Estimated by a model fitted to DFT

I41/a CaMoO4(001) on P63mc GaN(10-10) by surrogate r2SCAN+rVV10 → work of separation W_sep 0.93 J/m²